Estimates, from a fitted model

# ML-estimated direct gap [eV]; ML-estimated Debye temperature Θ_D [K]; ML-estimated thermal conductivity [W/(cm K)]; ML-estimated forbidden gap [electron-volts]
Zn0.28Mn2.72O4, 2.14 494 0.0422 2.3
DyS0.33Se0.67I, 2.92 156 0.0135 2.7
Ca2K2O12Se3, 5.92 315 0.0167 4.8
Ca₀.₉₂Pb₀.₀₈O, 5.04 544 0.052 5.1
TaAg₃Se₄, 2.59 141 0.0097 2.3
Ge₀.₉₅Si₀.₀₅C, 3.57 735 1.73 2.5
Cs₂AgBiBr₁.₃₇I₄.₆₃, 2.07 120 0.00280 2.0
Sr₃Tl₂Si₂S₈, 3.35 218 0.0069 3.0
orthorhombic BiS₀.₃₄Se₀.₆₆I (Pnma), 1.41 131 0.0059 1.3
ZnBO₃, 6.21 572 0.064 5.3
KLiS₀.₇₅Se₀.₂₅, 4.21 333 0.0238 3.7
Pd₆Se₇, 0.59 218 0.0340 0.37
ZnAl₁.₂₈Ga₀.₇₂O₄, 6.07 667 0.085 5.7
NiSiO3, 4.42 663 0.071 4.7
BiSeBr₀.₈Cl₀.₂, 1.59 139 0.0065 1.5
Te₀.₇₄Se₀.₂₆, 0.71 153 0.0142 0.67
Mg2.83S0.2O3.8, 6.86 793 0.081 6.9
SnRh₂S₅, 1.24 329 0.051 1.0
TmSeF, 3.73 270 0.0421 2.9
Rb2Cr5Co2O18, 2.10 293 0.0217 1.4
TiAg₄S₄, 2.02 193 0.00437 1.6
LiV3Se8, 0.37 218 0.0152 0.23
La₂Sc₃AsN₄O₄, 3.49 469 0.0308 2.8
Cd₂Re₂F₇, 2.63 247 0.0186 2.2
GdTlS₂, 2.38 204 0.0116 2.2
Ge₀.₉Al₀.₁S, 1.98 266 0.0138 1.7
BaLa₂Se₄, 2.43 219 0.0107 2.2
InSCl, 3.97 197 0.0197 3.3